ML estimates for known or invented materials:

Formula  Space group  Case  Functional  Remark  Result
tetragonal copper zinc silicon sulfide (Cu2ZnSiS4)  I-42m, No. 121  O-for-Zn substitution  ML-r2SCAN with HSE06 band edges  further charges may be stable  transition level above valence band (+1/0) 0.19 eV
LaAlO3/KNbO3 heterostructure on a (001) NdGaO3 substrate  -  -  an ML model of a dielectric-dependent hybrid + spin-orbit coupling  this method failed a lab check  electron barrier from the first layer into the second -2.56 eV
orthorhombic Mo5Cr3  Cmmm, No. 65  -  ML-DFT-r2SCAN  -  estimated band gap 0.00 eV
Cu3NbSe4(110) (P-43m) with a CaZn2As2(0001) (P-3m1) overlayer  -  -  ML-r2SCAN+rVV10  this method failed a lab check  work of separation 0.77 J/m²
S0.33Zn0.24Se0.23Te0.2 glass  -  -  ML-r2SCAN with HSE06's shift  a learned potential made the glass; this method failed a lab check  estimated Tauc gap 1.11 eV
triclinic Nb4SnO12  P-1, No. 2  -  ML-r2SCAN and r2SCAN+rVV10  -  static permittivity 32.5
tetragonal CaCdSi2As4  I-4, No. 82  -  ML-DFT-r2SCAN  -  electronic permittivity 10.4
amorphous S53Sr31Sc11Ti5 oxynitride with 35% N  -  -  ML-DFT-r2SCAN  a learned potential made the glass  estimated gap with tail states 2.42 eV
Ti3Ir/GaSb(110) Schottky junction  -  -  ML-DFT-r2SCAN  -  interface energy 0.36 J/m²
PdSn4/AlGaN2(10-10) Schottky junction  -  -  ML-r2SCAN with HSE06 band edges  this method failed a lab check  electron barrier 1.90 eV
tetragonal AlBN2  I-42d, No. 122  (102) surface plane  ML-DFT-r2SCAN  -  ionization potential 5.73 eV
orthorhombic Gd3YV4O16  C222, No. 21  (011) surface plane, from the bulk band edges  ML-DFT-HSE06  -  ionization potential 8.39 eV